README: all listed values are machine-learned estimates of what the stated method would give and should not be cited as calculations or measurements. Some random noise has been added.

Density functional theory with surrogate DFT-HSE06 puts the binding energy (positive if they attract) (between neutral defects) for the (Ru_i + Na_Si) complex in Si at 2.75 eV.
Method: surrogate DFT-HSE06; property: Eb (positive = bound) for neutral defects; structure: Co on Ge's site next to Hf on Ge's site in diamond-cubic Ge (Fd-3m); value: about 1.4 eV.
In surrogate DFT-HSE06, the E_bind (> 0 is attractive) for neutral defects associated with a vacancy of Si next to interstitial Ag in zinc-blende SiGe (F-43m, an ordered alloy) is 3.25 eV.
System: the defect in diamond cubic silicon (#227) made by adding a single B interstitial to the S4V cluster (remark: all defects neutral); functional: surrogate DFT-HSE06; incremental interstitial binding energy: about 1.6 eV.
System: an extra C atom between lattice sites held at a dopant-vacancy complex of composition In4V in diamond-cubic Ge (remark: all defects neutral); functional: surrogate DFT-HSE06; stepwise interstitial binding energy: about 3.01 eV.
Our surrogate DFT-HSE06 estimate of the association energy (energy released on pairing) for neutral defects for the sulfur–chromium complex (S<sub>i</sub>–Cr<sub>Si</sub>) in Si is 0.93 eV.
For Ca(Si)-Cd(Ge) in zincblende GeSi (alloy with ordered site occupancy), we find the surrogate DFT-HSE06 E_bind (neutral pair from neutral constituents, positive if bound) to be 1.98 eV.
Checked the surrogate DFT-HSE06 E_bind (positive if bound) for neutral defects for a defect pair of Hf at an interstitial site and Li at an interstitial site in α-Ge and got about 0.53 eV.
If surrogate DFT-HSE06 is used for interstitial O held at the vacancy-centred Mg2V cluster in diamond cubic Si (Fd-3m, No. 227) (remark: all defects neutral), the resulting interstitial trapping energy is 2.3 eV.
Within the surrogate DFT-HSE06 approximation, the binding energy of the added interstitial for an interstitial Nb atom trapped by a cluster of four C substituted next to a vacancy in silicon (remark: all defects neutral) takes the value 4.1 eV.
For a complex of an interstitial nickel atom and a tantalum substitutional in Ge, the binding energy (positive if they attract) (between neutral defects) expected from surrogate DFT-HSE06 is 1.9 eV.
